Surrogate-model predictions

We ran ML-predicted r2SCAN+rVV10 on a Nb₂C(100) [Pnma]/Pt₂B(0001) [P6₃/mmc] stack and found that its interfacial work of separation is 3.84 J m-2. When Fd-3m ZrW2(100) on P21212 Pd7Se4(010) is calculated with ML-predicted r2SCAN+rVV10, the interfacial work of separation is 4.56 J m-2. When Fm-3m Cu(100) on Pm-3m Ni3Si(111) is calculated with ML-predicted r2SCAN+rVV10, the interfacial work of separation is 3.66 J m-2. When a NiS(02-21) [R3m]/Co₂FeSi(111) [Fm-3m] stack is calculated with ML-predicted r2SCAN+rVV10, the interfacial work of separation is 3.32 J m-2. When Fm-3m ZrN(100) on Pn-3m SiC2N4(100) is calculated with ML-predicted r2SCAN+rVV10 (remark: this method failed a lab check: work of separation), the interfacial work of separation is 1.61 J m-2. We ran ML-predicted r2SCAN+rVV10 on a LiZn(110) [Fd-3m]/Nb₃Al₂C(110) [P4₁32] stack and found that its interfacial work of separation is 2.73 J m-2. We ran ML-predicted r2SCAN+rVV10 on a Hf₅Si₃(0001) [P6₃/mcm]/Co₂FeAl(111) [Fm-3m] stack and found that its interfacial work of separation is 4.39 J m-2. We ran ML-predicted r2SCAN+rVV10 on a RuO₂(100) [P4₂/mnm]/PrBr₃(10-10) [P6₃/m] stack (remark: this method failed a lab check: work of separation) and found that its interfacial work of separation is 0.74 J m-2. We ran ML-predicted r2SCAN+rVV10 on Pnma TiSi(001) on Pnma NiGe(001) and found that its interfacial work of separation is 2.43 J m-2. We ran ML-predicted r2SCAN+rVV10 on a TiB₂(10-11) [P6/mmm]/SrAg₅(10-10) [P6/mmm] stack and found that its interfacial work of separation is 1.97 J m-2. We ran ML-predicted r2SCAN+rVV10 on a Si₂N₂O(100) [Cmc2₁]/K₂SiF₆(111) [Fm-3m] stack and found that its interfacial work of separation is 0.29 J m-2. We ran ML-predicted r2SCAN+rVV10 on a SrHg(110) [Pm-3m]/YP(100) [Fm-3m] stack and found that its interfacial work of separation is 1.06 J m-2. When a KHgF₃(100) [Pm-3m]/GeTe(100) [Fm-3m] stack is calculated with ML-predicted r2SCAN+rVV10, the interfacial work of separation is 1.55 J m-2. When a WTe₂(001) [Pmn2₁]/Ba₄Sb₂O(001) [I4/mmm] stack is calculated with ML-predicted r2SCAN+rVV10 (remark: this method failed a lab check: work of separation), the interfacial work of separation is 0.49 J m-2. When a Gd₂BiO₂(001) [I4/mmm]/BaTe(100) [Fm-3m] stack is calculated with ML-predicted r2SCAN+rVV10 (remark: this method failed a lab check: work of separation), the interfacial work of separation is 0.99 J m-2. When a V₃Ge(100) [Pm-3n]/NiAl(110) [Pm-3m] stack is calculated with ML-predicted r2SCAN+rVV10, the interfacial work of separation is 3.38 J m-2. We ran ML-predicted r2SCAN+rVV10 on a MoB₂(10-11) [R-3m]/Ni₃Sn₄(20-1) [C2/m] stack and found that its interfacial work of separation is 3.19 J m-2. When a RuAl(111) [Pm-3m]/LuPd(111) [Pm-3m] stack is calculated with ML-predicted r2SCAN+rVV10, the interfacial work of separation is 4.13 J m-2. We ran ML-predicted r2SCAN+rVV10 on a MoSe₂(0001) [P6₃/mmc]/RbTbS₂(10-14) [R-3m] stack and found that its interfacial work of separation is 0.27 J m-2. We ran ML-predicted r2SCAN+rVV10 on F-43m SiGe(110) on P213 OsSi(110) and found that its interfacial work of separation is 2.88 J m-2. When a Ni₂Si(001) [Pnma]/Al(111) [Fm-3m] stack is calculated with ML-predicted r2SCAN+rVV10, the interfacial work of separation is 3.29 J m-2. When AgMg(110) on O-ended PtCoO2(0001) (delafossite structure) is calculated with ML-predicted r2SCAN+rVV10 (remark: this method has passed no lab check, and failed one on pairs that react), the interfacial work of separation is 3.86 J m-2. When P-6m2 NbN(10-11) on I4/mmm SrGa4(101) is calculated with ML-predicted r2SCAN+rVV10, the interfacial work of separation is 2.66 J m-2. We ran ML-predicted r2SCAN+rVV10 on an AlN(10-10) [P6₃mc]/ScNbO₄(010) [P2/c] stack and found that its interfacial work of separation is 2.16 J m-2.